crystal & space group & theory & G [GPa] \\
\hline
BiMg2MnO6 & R3, No. 146 & ML-r2SCAN+U & 79 \\
La2Pd4AgSb3 & P-4m2, No. 115 & ML-r2SCAN & 24 \\
Yb6YZr5Al7Cu16 & I4mm, No. 107 & ML-r2SCAN & 47 \\
AgBTeSe & Pmm2 & ML-r2SCAN & 22 \\